Surrogate-model predictions

| Formula | Symmetry | Case | Functional | Remark | Result |
|---|---|---|---|---|---|
| monoclinic ZrO2 | - | V(Zr)-Ni(Zr) complex | surrogate HSE06 | shallow levels aren't counted | transition level above valence band (-1/-2) 1.77 eV |
| h-BN | P63/mmc | Ta on B's site next to interstitial Fe | estimated HSE06 | - | binding energy (positive if they attract) (Fermi level at the conduction band's bottom) 2.38 eV |
| theta-Al2O3 | - | Te(O)-Te(O) complex | ML-predicted HSE06 | shallow levels aren't counted | transition level below conduction band (+1/0) 4.3 eV |
| zinc-blende SiGe | F-43m | Si(i)-Fe(i) complex, modeled as an ordered alloy | ML-HSE06 | - | binding energy (positive if they attract) (between neutral defects) 0.76 eV |
| m-HfO2 | - | Cr(i)-Sc(Hf) complex | ML-estimated HSE06 | - | binding energy (positive if they attract) (Sc_Hf(-1) + Cr_i(0) → Sc_Hf–Cr_i(-1)) 0.25 eV |
| orthorhombic YF3 | Pnma | interstitial palladium (Pd(i)) diffusion, charge state +3 | surrogate r2SCAN | - | migration barrier 1.96 eV |
| 4H-SiC | P63mc | Pt(C)-Cl(C) complex | ML-HSE06 | - | binding energy (positive if they attract) (between neutral defects) 1.87 eV |
| beta-Ga2O3 | C2/m | Mg(Ga)-C(Ga) complex | ML-HSE06 | - | binding energy (positive if they attract) (C_Ga(+1) + Mg_Ga(-1) → C_Ga–Mg_Ga(0)) 0.7 eV |
| diamond-cubic Si | Fd-3m | diffusion of the C(Si)-V(Si) complex, charge state +1 | ML-r2SCAN | - | migration barrier 2.68 eV |
| ZrHfO4 | Pc | Na(Hf)-Be(Hf) complex, modeled as an ordered alloy | ML-predicted HSE06 | - | binding energy (positive if they attract) (Be_Hf(-2) + Na_Hf(-3) → Be_Hf–Na_Hf(-5)) -0.45 eV |
| 2H-AlN | - | Si(N)-Ge(Al) complex | surrogate HSE06 | - | binding energy (positive if they attract) (between neutral defects) 4.31 eV |
| c-In2O3 | - | Si(In)-S(O) complex | ML-estimated HSE06 | - | binding energy (positive if they attract) (S_O(+2) + Si_In(+1) → S_O–Si_In(+3)) 0.49 eV |
| rutile SnO2 | P42/mnm | K on Sn's site next to interstitial Cu | ML-predicted HSE06 | - | binding energy (positive if they attract) (between neutral defects) 5.08 eV |
| zinc-blende GaSb | F-43m | Mg on Ga's site next to P on Sb's site | surrogate HSE06 | - | binding energy (positive if they attract) (Mg_Ga(-1) + P_Sb(0) → Mg_Ga–P_Sb(-1)) 0.41 eV |
| α-quartz SiO2 | P3221 | Hf on Si's site next to Sc on Si's site | ML-predicted HSE06 | - | binding energy (positive if they attract) (between neutral defects) 0.34 eV |
| 2H-WSe2 | - | F(i)-Cd(W) complex | ML-predicted HSE06 | shallow levels aren't counted | transition level above valence band (-2/-3) 1.16 eV |